Surrogate-model predictions

crystal  method  work of interfacial separation [J/m2]
cubic Laves phase PrPt2 (110)/hexagonal Zr5Si3 (10-10)  surrogate r2SCAN+rVV10  4.1